Surrogate-model predictions

According to ML-r²SCAN+rVV10, tetragonal ZnF₂(101) deposited on tetragonal MgH₂(110) has an interfacial work of separation of 1.49 J/m^2.
At the ML-r²SCAN+rVV10 level, Fm-3m Co2MnSn(110) on R-3m NaRhO2(10-14) (remark: this method failed a lab check: work of separation) shows an interfacial work of separation of 2.4 J/m^2.
According to ML-r²SCAN+rVV10, I4/mmm TiAl3(001) on Fd-3m Ge(100) (remark: this method failed a lab check: work of separation) has an interfacial work of separation of 3.05 J/m^2.
According to ML-r²SCAN+rVV10, t-HfO₂(001) deposited on rhombohedral ZnTiO₃(0001) has an interfacial work of separation of 0.9 J/m^2.
At the ML-r²SCAN+rVV10 level, hexagonal Zr₅Si₃(101̄0) deposited on hexagonal Nb₃Se₄(101̄0) shows an interfacial work of separation of 2.23 J/m^2.
According to ML-r²SCAN+rVV10, cubic NbC(100) deposited on hexagonal BN(0001) (remark: this method failed a lab check: work of separation) has an interfacial work of separation of 0.45 J/m^2.
At the ML-r²SCAN+rVV10 level, tetragonal CuInS₂(101) deposited on cubic CdSe(110) shows an interfacial work of separation of 0.71 J/m^2.
According to ML-r²SCAN+rVV10, cubic CoSi(100) deposited on orthorhombic inverse perovskite Sr₃SiO(010) (remark: this method failed a lab check: work of separation) has an interfacial work of separation of 1.55 J/m^2.